compound	symmetry	system	method	remark	result
amorphous SiAlTiO$_x$N$_y$ (Si:Al:Ti = 71:20:9, O:N = 76:24)	-	-	ML-DFT-r2SCAN	a learned potential made the glass	energy of formation (E$_{form}$) -2.44 eV atom⁻¹
amorphous Ti55La27As18 oxide	-	-	ML-DFT-HSE06	a learned potential made the glass	predicted bandgap with tail states 4.39 eV
Mg15 S8 Sn1 Te8	C2, #5	-	ML-HSEsol	-	predicted energy band gap 2.13 eV
amorphous Si$_{0.57}$Sc$_{0.43}$O$_{1.785}$	-	-	ML-DFT-HSE06	a learned potential made the glass	predicted bandgap with tail states 5.58 eV
Cu1 P4 Pt1 (001) surface	P2/m, #10	-	ML-r²SCAN+D4	-	electron work function 5.03 eV
O6 Pb1 Sr2 Zr1	C2/c, #15	-	ML-DFT-r2SCAN	-	B$_0$ 135 GPa
La1 Nb6 Sn6 (121) surface	Immm, #71	-	ML-DFT-r2SCAN	-	surface energy per unit area 1.53 J m-2
Ba1 P2 Se8 Ti1	Pbca, #61	-	ML-DFT-r2SCAN	-	average electron effective mass 2.63 m_e
C$_{20}$H$_{20}$MnP$_2$O$_8$	P$\bar{1}$, #2	-	ML-r²SCAN+rVV10	without LO-TO splitting	highest-frequency Γ mode without LO–TO splitting 3392 cm⁻¹
film of hexagonal Lu(10$\bar{1}$1) on trigonal CaCd$_2$P$_2$(10$\bar{1}$1), lattice match 3	-	-	ML-r²SCAN+rVV10 with HSE06 band edges	this method failed a lab check	Φ$_{Bn}$ 0.44 eV
C$_{13}$H$_{14}$N$_6$O$_6$	P$\bar{1}$, #2	V$_\text{O}^{0}$ defect, O-rich	ML-DFT-r2SCAN	-	formation energy E$_f$ 1.21 eV
HfZn$_2$ contact to O-terminated diamond(001)	-	-	ML-DFT-r2SCAN	-	interfacial energy -4.42 J m-2
Mo$_2$N(101) (anti-anatase structure) with a Mo(110) overlayer	-	-	ML-r²SCAN+rVV10	this method failed a lab check	work of separation W$_{sep}$ 4.63 J m-2
Hg$_{0.25}$Mg$_{0.75}$S$_{0.375}$Se$_{0.3125}$Te$_{0.3125}$/In$_{0.875}$Ga$_{0.125}$P heterojunction, (001) orientation, at the in-plane lattice constant of GaSb	-	-	ML-HSE06 + spin-orbit coupling	this method failed a lab check	electron barrier from the first layer into the second layer -0.30 eV
ZrPt3 on AlN(0001)	-	-	ML-DFT-r2SCAN	-	interfacial energy 1.95 J m-2
amorphous As71Al29 oxide	-	-	an ML model of a learned potential	-	density ρ 3.28 g/cm3
Ba4 Ga1 I3	Pmmm, #47	-	ML-DFT-HSE06	-	predicted energy band gap 0.00 eV
amorphous TiYO$_x$N$_y$ (Ti:Y = 86:14, O:N = 37:63)	-	-	ML-r²SCAN+rVV10	a learned potential made the glass	Young modulus 157 GPa
crystalline AgCd on amorphous HfSiO4	-	-	ML-DFT-r2SCAN	a learned potential made the glass	work of separation W$_{sep}$ without relaxation 0.25 J m-2
CuSe (copper monoselenide)	Pmmn, #59	(001) surface	ML-DFT (LDA)	-	electron work function 5.39 eV
Cu3Si	P63/mmc	(10-10) surface	ML-r²SCAN+rVV10	-	electron work function 4.79 eV
Li4 Sb2 Sr1 (10$\bar{1}$4) surface	R$\bar{3}$m, #166	from the bulk band edges	ML-DFT-r2SCAN	-	E$_{vac}$ − E$_{VBM}$ 3.48 eV
amorphous Se$_{83}$Zr$_{17}$	-	-	ML-r²SCAN+rVV10	a learned potential made the glass	formation energy relative to the pure elements -0.45 eV atom⁻¹
CsNaSi2O5	P2/m	-	ML-DFT-HSE06	-	ε$_{inf}$ 2.37